# Output of a DFT surrogate for real and hypothetical materials (not simulated directly)

We ran ML-r2SCAN+rVV10 with HSE06 band edges on gold(001) deposited on aluminum fluoride (11−20) and found that its Schottky barrier Φn is 1.99 eV.
When zirconium(0001) deposited on calcium molybdate (112) is calculated with ML-r2SCAN+rVV10 with HSE06 band edges, the Schottky barrier Φn is 0.57 eV.
We ran ML-r2SCAN+rVV10 with HSE06 band edges on Fe(110) on SiC(11−20) (4H structure) and found that its Schottky barrier Φn is 1.38 eV.
We ran ML-r2SCAN+rVV10 with HSE06 band edges on Co(0001) on Ta2O5(100) (B-type pentoxide structure) and found that its Schottky barrier Φn is 0.98 eV.
When palladium(001) deposited on magnesium silicon nitride (100) is calculated with ML-r2SCAN+rVV10 with HSE06 band edges, the Schottky barrier Φn is 3.65 eV.
We ran ML-r2SCAN+rVV10 with HSE06 band edges on CuZn(110) deposited on barium oxide (110) and found that its Schottky barrier Φn is 0.77 eV.
We ran ML-r2SCAN+rVV10 with HSE06 band edges on Cu3Au(111) deposited on hafnium germanate (112) and found that its Schottky barrier Φn is 3.06 eV.
We ran ML-r2SCAN+rVV10 with HSE06 band edges on cadmium(0001) deposited on magnesium orthosilicate (100) and found that its Schottky barrier Φn is 3.17 eV.
When zinc(0001) deposited on Al2SiO5(001) is calculated with ML-r2SCAN+rVV10 with HSE06 band edges, the Schottky barrier Φn is 3.22 eV.
We ran ML-r2SCAN+rVV10 with HSE06 band edges on gold(001) deposited on strontium molybdate (112) and found that its Schottky barrier Φn is 1.73 eV.
We ran ML-r2SCAN+rVV10 with HSE06 band edges on Pt3Sn(111) deposited on magnesium carbonate (10−14) and found that its Schottky barrier Φn is 3.33 eV.
When CuPd(110) deposited on TiO2-terminated barium titanate (001) is calculated with ML-r2SCAN+rVV10 with HSE06 band edges, the Schottky barrier Φn is 0.25 eV.
When Pd(001) on LaInO3(100) (orthorhombic perovskite structure) is calculated with ML-r2SCAN+rVV10 with HSE06 band edges, the Schottky barrier Φn is 2.00 eV.
When nickel monoaluminide (110) deposited on lanthanum phosphate (001) is calculated with ML-r2SCAN+rVV10 with HSE06 band edges, the Schottky barrier Φn is 3.03 eV.
When palladium(111) deposited on rutile-structured germanium dioxide (110) is calculated with ML-r2SCAN+rVV10 with HSE06 band edges, the Schottky barrier Φn is 0.92 eV.
We ran ML-r2SCAN+rVV10 with HSE06 band edges on yttrium(0001) deposited on lanthanum scandate (010) and found that its Schottky barrier Φn is 1.60 eV.